ML estimates for possibly hypothetical materials:

With ML-r²SCAN+rVV10, without spin-orbit coupling, over all directions, we obtain for Tm₁₀AsOsS₂₀ (C2, #5) an electron effective mass m* of 5.7 m_e. With ML-r²SCAN+rVV10, we obtain for Cs2SiI6 (Fm-3m) an electron effective mass m* of 0.30 m_e. Calculations on RaAlBH₃Cl₃ (R3m, #160) with ML-r²SCAN+rVV10 yield an electron effective mass m* of 0.73 m_e. Calculations on MgV₂Pb₂O₁₀ (Pmm2, #25) with ML-r²SCAN+U+rVV10 yield an electron effective mass m* of 0.77 m_e. Calculations on Be₃CdNb₂O₉ (P-3m1, #164) with ML-r2SCAN yield an electron effective mass m* of 1.22 m_e. Calculations on C₁₂H₁₈Br₂F₂O₂ (P-1, #2) with ML-r²SCAN+rVV10 yield an electron effective mass m* of 5.1 m_e. Calculations on Pb₂SiO₄ (C2/c, #15) with ML-r2SCAN yield an electron effective mass m* of 0.69 m_e. Calculations on Ba4Ho3F17 (R3m) with ML-r2SCAN yield an electron effective mass m* of 0.76 m_e.